Calculated results with some random noise added

approximate r2SCAN gives diffusion of interstitial Sb in SiC (space group P6_3mc) (4H, charge state +3) a migration barrier within the (0 0 1) plane of 3.96 eV.
approximate HSE06 gives the Lu(Hf)-S(O) complex in monoclinic HfO2 (remark: a level of Lu_Hf–S_O may be missing) a transition level ε(+/3+) measured from the VBM of 1.56 eV.